These calculated values have been blurred a little, so none is exact

crystal, symmetry, system, functional, remark, result
InGaAs2, -, "interstitially diffusing Zn [+2], ordered zinc-blende", approximate r2SCAN, -, energy barrier for diffusion (excluding formation) (within the (0 0 1) plane) 0.63 eV
β-Ga2O3, -, Zr on Ga's site next to interstitial O, approximate HSE06, -, ε(+2/+1) above the valence band maximum 1.48 eV
wurtzite GaN, -, Fe_Ga substitution beside F on the N site, approximate HSE06, -, pair binding energy (F_N(+2) + Fe_Ga(0) → F_N–Fe_Ga(+2)) 0.25 eV
cubic GaSb, -, Be_Ga-V_Ga complex, approximate HSE06, Be_Ga–v_Ga(-1) may not be converged, position of the -1/-2 level above the VBM 0.43 eV
bulk hexagonal BN, -, nearest-neighbor pair of a H atom at an interstitial site and a vacant N site, approximate HSE06, -, neutral binding energy 4.29 eV
monoclinic ZrO2, P21/c, Hf on the Zr sublattice paired with Cl substituting for O at nearest-neighbour distance, approximate HSE06, -, binding energy of the -1 complex 0.2 eV
wurtzite AlN, -, first-neighbour pair formed by Zr substituting for Al and a single O atom replacing N, approximate HSE06, -, "energy lowering upon pairing, O_N(+1) + Zr_Al(-1) → O_N–Zr_Al(0) 0.77 eV"
θ-Al2O3, -, N_O-Si_Al complex, approximate HSE06, -, binding energy for all-neutral constituents 5.23 eV
fluorite-type NiSi2, -, Mg_Ni-V_Ni pair, approximate r2SCAN, "In r2SCAN the search met a form with two or more host atoms on other elements' sites, 2.6 eV under the path's top; The r2SCAN search in 96 sites also met a path whose top is at only about 3.5 eV", migration enthalpy (in all three dimensions) 3.91 eV
fluorite CaF2, -, La on Ca's site, approximate HSE06, the host may rearrange around La_Ca(-1), distance of the 0/-1 level below the conduction band 0.6 eV
4H-SiC, P63mc, F_C substitution paired with a vacant silicon site, approximate HSE06, v_Si can rearrange into a lower defect, binding energy (attraction positive) for F_C(+1) + v_Si(-2) → F_C–v_Si(-1) 4.72 eV
β-Si3N4, -, one O atom in place of a host N atom and C substituting for Si on neighbouring sites, approximate HSE06, some electrons of C_Si–O_N(-3) may be the host's own, ε(-2/-3) − E_V 5.62 eV
YOF, R-3m, "interstitial Mo, q = +2, rhombohedral", approximate r2SCAN, "In r2SCAN the search met a form with two or more host atoms on other elements' sites, 3.9 eV under the path's top; The program warned of excitonic_instability at the lowest form or on the highest hop, so an electronic state may not be the lowest", energy barrier for diffusion (excluding formation) (within the (0 0 1) plane) 5.02 eV
ZB GaAs, -, complex of the Te-on-As substitution and interstitial H at nearest-neighbour separation, approximate HSE06, -, binding energy at E_F = the conduction band's bottom 0.79 eV
diamond cubic Si, Fd-3m, C_Si-S_Si complex, approximate HSE06, -, depth of the +1/0 level below the CBM 0.88 eV
cubic Y2O3, Ia-3, Al substituting for Y paired with a Hf atom occupying an Y site, approximate HSE06, -, binding energy (positive if they attract) (Fermi level at mid-gap) -0.12 eV
SnO, P4/nmm, "nitrogen hopping via vacancies, tetragonal, on O's site, paired with a vacancy of O, charge +1", approximate r2SCAN, -, energy barrier for diffusion (excluding formation) (within the (0 0 1) plane) 1.62 eV
wurtzite ZnO, -, substitutional S on the O site and Na on the Zn sublattice on neighbouring sites, approximate HSE06, -, transition level above valence band (+1/-1) 1.43 eV
C, Fd-3m, B substituting for C and a single Sn atom replacing C on neighbouring sites, approximate HSE06, -, fixed-charge binding energy for B_C(-1) + Sn_C(0) → B_C–Sn_C(-1) -1.44 eV
m-HfO2, -, vacant oxygen site beside a vacant hafnium site, approximate HSE06, the host may rearrange around v_Hf–v_O(0); the host may rearrange around v_Hf(-2), binding energy of the complex formed via v_Hf(-2) + v_O(+2) → v_Hf–v_O(0) 2.77 eV
zinc-blende CdTe, -, P replacing a Te atom, approximate HSE06, the host may rearrange around P_Te(+1), thermodynamic +1/-1 level above the valence band 0.02 eV
InGaZnO4, P2/m, "nearest-neighbour configuration of a single W atom replacing In and a vacancy left by a missing Zn atom, an ordered alloy", approximate HSE06, -, ε(+1/0) referenced to the valence band edge 2.76 eV
Sc2O3, Ia-3, "Pd migration by the interstitial mechanism, bixbyite, charge 0", approximate r2SCAN, -, migration energy (in all three dimensions) 0.8 eV
Cu2O, Pn-3m, "Au in interstitial configuration [-1], cuprite", approximate HSE06, "The lowest form's or the saddle's largest moves, in the smaller cell and then in HSE06, add up to over 0.8 Å, so HSE06's value is less sure", migration barrier (in all three dimensions) 0.45 eV
hexagonal La2O3, P-3m1, 1NN complex of the N_O substitutional defect with a single La vacancy, approximate HSE06, the host may rearrange around N_O–v_La(0), location of ε(0/-3) above the valence band edge 2.93 eV
rutile TiO2, P42/mnm, nearest-neighbour configuration of the Mg_Ti substitutional defect and the Al-on-Ti substitution, approximate HSE06, sensitive to the host's soft mode, binding energy of the complex formed via Al_Ti(0) + Mg_Ti(0) → Al_Ti–Mg_Ti(0) 0.74 eV
GeO2, -, "Cl_O with a neighbouring V_O carrying total charge +1, rutile", approximate HSE06, -, migration enthalpy (in all three dimensions) 4.76 eV
sinoite (Si2N2O), -, nearest-neighbour configuration of the B-on-Si substitution and a single C atom replacing N, approximate HSE06, B_Si–C_N can rearrange into a lower defect, transition level for 0/-1 relative to the VBM 1.48 eV
2H-WSe2, P63/mmc, "chlorine on the selenium site next to an extra, interstitial hydrogen atom", approximate HSE06, -, transition level above valence band (+2/+1) 0.44 eV
MgO, Fm-3m, O monovacancy immediately neighbouring F substituting for O, approximate HSE06, -, ε(+2/+1) above the valence band maximum 4.17 eV
"Hf0.5Zr0.5O2 in hafnia's polar orthorhombic form, with Hf and Zr in alternate (001) planes", -, Mg_Hf-Ti_Hf pair, approximate HSE06, -, binding energy (positive if they attract) (Mg_Hf(-2) + Ti_Hf(0) → Mg_Hf–Ti_Hf(-2)) -0.13 eV
alpha-quartz SiO2, -, C at a site normally held by Si with the Zr-on-Si substitution as its nearest neighbour, approximate HSE06, -, ε(+1/0) above the valence band maximum 1.12 eV